Estimates for ideal, clean interfaces

Calculations on Pm-3m Ti3InN(100) on P6/mmm YGa2(10-11) with ML-predicted r2SCAN+rVV10 yield an interface separation energy of 2.4 J/m^2.

With ML-predicted r2SCAN+rVV10, we obtain for P4/mbm YB4(001) on an I4/mmm CaO2(001) substrate (remark: this method failed a lab check: work of separation) an interface separation energy of 6.1 J/m^2.

With ML-predicted r2SCAN+rVV10, we obtain for P63/mmc NiSb(10-11) on I-4 Zr3Te(101) an interface separation energy of 3 J/m^2.

With ML-predicted r2SCAN+rVV10, we obtain for Cmce Ba2PdF6(100) on a F-43m TiPtGe(100) substrate an interface separation energy of 1.9 J/m^2.

With ML-predicted r2SCAN+rVV10, we obtain for I4/mcm CuAl2(211) on a Pm-3m HoTl(100) substrate an interface separation energy of 2.7 J/m^2.

Calculations on Pca2_1 PtGeSe(100) on a Pm-3m Mg3NF3(100) substrate with ML-predicted r2SCAN+rVV10 yield an interface separation energy of 1.1 J/m^2.

With ML-predicted r2SCAN+rVV10, we obtain for Fm-3m YSe(100) on I-42d AgAlSe2(110) (remark: this method failed a lab check: work of separation) an interface separation energy of 0.9 J/m^2.

Calculations on Pm-3m NbRh3(111) on an I4/mmm WSi2(110) substrate with ML-predicted r2SCAN+rVV10 yield an interface separation energy of 5 J/m^2.

With ML-predicted r2SCAN+rVV10, we obtain for Fd-3m ZrMo2(110) on an I4/mcm W2B(101) substrate an interface separation energy of 6.4 J/m^2.

Calculations on Pbcn FeAl3Si2(001) on a Pnma PtSi(100) substrate with ML-predicted r2SCAN+rVV10 yield an interface separation energy of 3.3 J/m^2.

With ML-predicted r2SCAN+rVV10, we obtain for P6/mmm CoSn(0001) on a P4_2/mnm IrO2(100) substrate an interface separation energy of 3.2 J/m^2.

Calculations on Im-3m Fe(110) on an I4/mmm SrO2(001) substrate with ML-predicted r2SCAN+rVV10 (remark: this method failed a lab check: work of separation) yield an interface separation energy of 4.1 J/m^2.

Calculations on P2_13 RhSi(100) on a F-43m BP(110) substrate with ML-predicted r2SCAN+rVV10 (remark: this method failed a lab check: work of separation) yield an interface separation energy of 2 J/m^2.

With ML-predicted r2SCAN+rVV10, we obtain for CuZn(110) on Mo2C(110) (ζ-Fe2N structure) (remark: this method has passed no lab check, and failed one on pairs that react) a work of interfacial separation per unit area of 3.2 J/m^2.

Calculations on C2/m NbSb2(10-1) on a P2_1/m NbSe3(001) substrate with ML-predicted r2SCAN+rVV10 yield an interface separation energy of 0.5 J/m^2.

With ML-predicted r2SCAN+rVV10, we obtain for P6_3/m Nb3S4(10-10) on a F-43m CdTe(110) substrate (remark: this method failed a lab check: work of separation) an interface separation energy of 1 J/m^2.

Calculations on P63/mcm Zr5Al3C(10-10) on P4/nmm LaCuOS(001) with ML-predicted r2SCAN+rVV10 (remark: this method failed a lab check: work of separation) yield an interface separation energy of 2.5 J/m^2.

Calculations on Pnma NdScO3(101) on an I4/mmm Sr3Ti2O7(001) substrate with ML-predicted r2SCAN+rVV10 yield an interface separation energy of 1.9 J/m^2.

With ML-predicted r2SCAN+rVV10, we obtain for R-3m Sr2NBr(10-14) on I4/mmm Sm2O2Te(103) an interface separation energy of 1 J/m^2.

With ML-predicted r2SCAN+rVV10, we obtain for P63/mmc Ho(10-10) on Im-3m W(111) an interface separation energy of 4 J/m^2.

With ML-predicted r2SCAN+rVV10, we obtain for C(0001) (graphite type) with a TiAl(101) overlayer (remark: this method failed its lab check) a work of interfacial separation per unit area of 0.5 J/m^2.

With ML-predicted r2SCAN+rVV10, we obtain for P4/nmm PaAs2(001) on a P3_121 Te(10-10) substrate (remark: this method failed a lab check: work of separation) an interface separation energy of 0.6 J/m^2.

Calculations on P-6m2 WC(10-10) on a Fm-3m YSe(100) substrate with ML-predicted r2SCAN+rVV10 yield an interface separation energy of 2.6 J/m^2.

With ML-predicted r2SCAN+rVV10, we obtain for Fm-3m Rh(111) on Cmcm BaZnOS(011) (remark: this method failed a lab check: work of separation) an interface separation energy of 1.5 J/m^2.

With ML-predicted r2SCAN+rVV10, we obtain for I4/mmm TaNi2(110) on a R-3 CaPdF6(01-12) substrate (remark: this method failed a lab check: work of separation) an interface separation energy of 3.6 J/m^2.

With ML-predicted r2SCAN+rVV10, we obtain for P4/nmm BaZrN2(001) on an I4/mcm Ba3SiO5(112) substrate an interface separation energy of 0.8 J/m^2.

Calculations on rutile-structured ZnF2(110) with a Ta(110) overlayer with ML-predicted r2SCAN+rVV10 (remark: this method failed a lab check: a work of adhesion's change between two substrates) yield a work of interfacial separation per unit area of 1.4 J/m^2.

With ML-predicted r2SCAN+rVV10, we obtain for Pnnm RuAs2(010) on Pnnm FeAs2(001) an interface separation energy of 2.3 J/m^2.

Calculations on I4/mmm HfH2(101) on Fm-3m HgPo(110) with ML-predicted r2SCAN+rVV10 yield an interface separation energy of 1.7 J/m^2.

With ML-predicted r2SCAN+rVV10, we obtain for Fm-3m LuS(100) on a C2/m Sc2Si2O7(110) substrate (remark: this method failed a lab check: work of separation) an interface separation energy of 1.2 J/m^2.

Calculations on P42/nmc ZrO2(100) on Fm-3m BaTe(100) with ML-predicted r2SCAN+rVV10 yield an interface separation energy of 0.5 J/m^2.

Calculations on Pmmn Cu3Ge(001) on a R-3m TlBiS2(0001) substrate with ML-predicted r2SCAN+rVV10 (remark: this method failed a lab check: work of separation) yield an interface separation energy of 0.6 J/m^2.